Values estimated by a neural network for possibly hypothetical materials (not calculations).

[ML-r2SCAN+U+rVV10] MnH10Sb4O16 (P-1): max. atomic-sphere spin moment m_s = 4.25 μB
[ML-r2SCAN+rVV10] Np2VN6O18F6 (C2/m): max. atomic-sphere spin moment m_s = 2.25 μB
[ML-r2SCAN] Ti6VAl5 (Cmmm): max. atomic-sphere spin moment m_s = 1.61 μB
[ML-r2SCAN] LiNi2PuO6 (P21/c): max. atomic-sphere spin moment m_s = 1.63 μB